Machine-learning estimates, not calculations

| formula | theory | remark | result |
|---|---|---|---|
| tetragonal calcium hydride chloride (001) with a tetragonal KGa3 (112) overlayer | surrogate r2SCAN+rVV10 | - | work of separation per unit area 0.26 J/m² |
| fergusonite praseodymium niobate (22-1) with a monoclinic lutetium tantalate (010) overlayer | surrogate r2SCAN+rVV10 | - | work of separation per unit area 1.49 J/m² |
| I41/amd YSi2(001) on I41/amd Sn(110) | surrogate r2SCAN+rVV10 | - | work of separation per unit area 1.55 J/m² |
| film of beryllium (0001) on lanthanum aluminate (10−10) | surrogate r2SCAN+rVV10 | this method failed a lab check: a work of adhesion's change between two substrates | interface separation energy 1.08 J/m² |
| trigonal magnesium iodide (0001) with a tetragonal Hf5Te4 (100) overlayer | surrogate r2SCAN+rVV10 | this method failed a lab check: work of separation | work of separation per unit area 0.18 J/m² |
| film of yttrium (0001) on rutile-type germanium dioxide (110) | surrogate r2SCAN+rVV10 | this method failed a lab check: a work of adhesion's change between two substrates | interface separation energy 4.61 J/m² |
| P63/mmc Sm(0001) on Im-3m W(110) | surrogate r2SCAN+rVV10 | - | work of separation per unit area 3.49 J/m² |
| rock-salt thorium monophosphide (100) with a rock-salt terbium monotelluride (100) overlayer | surrogate r2SCAN+rVV10 | - | work of separation per unit area 1.4 J/m² |
| tetragonal copper indium sulfide (101) with an orthorhombic hafnium monosilicide (001) overlayer | surrogate r2SCAN+rVV10 | this method failed a lab check: work of separation | work of separation per unit area 1.45 J/m² |
| Fm-3m Cs2PbCl6(110) on P4/mbm KAlF4(001) | surrogate r2SCAN+rVV10 | - | work of separation per unit area 0.09 J/m² |
| Ruddlesden-Popper Ca3Ti2O7 (100) with a cubic zinc sulfide (100) overlayer | surrogate r2SCAN+rVV10 | - | work of separation per unit area 1.21 J/m² |
| I4/mmm Ca4P2O(001) on C2/c GdNbO4(110) | surrogate r2SCAN+rVV10 | - | work of separation per unit area 1.28 J/m² |
| fcc copper (110) with an orthorhombic Fe3Al2Si4 (001) overlayer | surrogate r2SCAN+rVV10 | - | work of separation per unit area 3.17 J/m² |
| hexagonal BaAgSb (10-12) with a bcc tungsten (100) overlayer | surrogate r2SCAN+rVV10 | this method failed a lab check: work of separation | work of separation per unit area 2.13 J/m² |
| hexagonal zinc oxide (11-20) with a tetragonal Ga2AsP (100) [zincblende (110)] overlayer | surrogate r2SCAN+rVV10 | - | work of separation per unit area 1.21 J/m² |
| foordite tin niobate (100) with a rhombohedral MgPdF6 (01-12) overlayer | surrogate r2SCAN+rVV10 | - | work of separation per unit area 1.63 J/m² |